Rough figures, taken from calculations and perturbed at random

BAs, +1 state of Ti_i, zinc-blende, unpaired electrons: 3 / approximate r2SCAN (remark: If the spin changes on the way, to 1 unpaired electrons, the barrier in r2SCAN could be as low as 2.75 eV; If the spin changes on the way, to 1 unpaired electrons, the barrier in HSE06 could be as low as 2.76 eV) / diffusion barrier (in all three dimensions) 2.92 eV
silicon, C(Si) diffusing via V(Si), q = -1, unpaired electrons: 1 / approximate r2SCAN / migration barrier (in all three dimensions) 2.85 eV